# Values estimated by a neural network for materials that may not exist (not simulated directly)

Nb3Mo18Tc4S47 in P213 by ML-DD-r2SCANH with spin-orbit coupling => predicted band gap E_g 0.93 eV
AgInC2O6 in C2/c by ML-HSE06 => predicted band gap E_g 4.03 eV
CdIr2Se4 in C2/m by ML-G0W0 with spin-orbit coupling => predicted band gap E_g 0.64 eV
Sr3ZrAs2SeF3 in Amm2 by ML-HSE06 => predicted band gap E_g 0.00 eV
Sc3GeFe7WO24 in P1 by ML-HSE06 => predicted band gap E_g 1.48 eV
Ba3Al2Si4 in C2/m by ML-HSE06 => predicted band gap E_g 0.00 eV
Ba7SbTe5 in Cmcm by ML-HSE06 => predicted band gap E_g 0.00 eV
Mg5TeSe3S in R-3m by ML-evGW0 => predicted band gap E_g 1.96 eV